According to ML-r2SCAN+D3, non-crystalline GeSbTeSe (atomic ratio Ge:Sb:Te:Se = 12:10:47:31) (remark: a learned potential made the glass) has a per-atom formation energy of -0.02 eV per atom.
At the ML-r2SCAN+D3 level, non-crystalline GeSeS (atomic ratio Ge:Se:S = 12:24:64) (remark: a learned potential made the glass) shows a per-atom formation energy of -0.04 eV per atom.